# Properties predicted by machine learning for real and hypothetical materials

ML-r2SCAN with HSE06 band edges run on Zn2Te3O8 (C2/c), N on O's site (remark: further charges may be stable) finished: transition level above valence band (0/-1) = 1.43 eV
ML-r2SCAN+rVV10 run on germanium-silicon-tellurium-selenium glass (7 at.% Ge, 26 at.% Si, 49 at.% Te and 18 at.% Se) (remark: a learned potential made the glass) finished: formation energy = -0.07 eV/atom
ML-r2SCAN+rVV10 run on triclinic Li₆BP(PO₄)₂ (P1̄) finished: hole mass = 1.38 m_e
ML-r2SCAN+rVV10 with HSE06 band edges run on CdF₂ (110)/AlAs (110) interface finished: valence offset (film less substrate) = -4.56 eV
ML-r²SCAN run on orthorhombic PdAgZn₅ (Imma), (031) slab finished: surface energy = 1.11 J/m2
ML-PBEsol run on orthorhombic RuSiAsS (Pnma) finished: shear modulus = 77 GPa
ML-r²SCAN run on Fe2Be (I4/mcm), (001) surface finished: work function = 4.62 eV
ML-r²SCAN run on tetragonal BeZn₂P₂ (P4₂/nmc) finished: mean lattice thermal conductivity with one isotope of each element at 300 K by the Boltzmann equation in r2SCAN = 3.3 W/(m K)
ML-r2SCAN+rVV10 with HSE06 band edges run on YSi (010)/Mg₂Si (111) contact (remark: this method failed a lab check) finished: electron barrier = -0.05 eV
ML-r2SCAN+rVV10 run on triclinic ThSnHBr₆Cl (P1̄) finished: formation energy = -1.35 eV/atom
ML-r2SCAN with HSE06 band edges run on triclinic Ca₂TiSnGe₂O₁₀ (P1̄), La_Ca defect (remark: further charges may be stable) finished: transition level above valence band (+1/0) = 3.86 eV
ML-HSE06 run on CdZnSe2 (Pna21), (100) surface, from the bulk band edges finished: ionization potential = 6.26 eV
ML-r2SCAN+U run on triclinic SrLaCrO₄ (P1̄) (remark: without LO-TO splitting) finished: highest zone-center phonon = 698 cm-1
ML-r²SCAN run on Ba3TiMoO8 (R3m) finished: estimated band gap = 3.59 eV
ML-r2SCAN+rVV10 run on Mg (0001)–single-layer WS₂ interface finished: unrelaxed work of separation = 0.46 J/m²
ML-r²SCAN run on PbMo deposited on a-HfO₂ (remark: a learned potential made the glass) finished: unrelaxed work of separation = 0.32 J/m²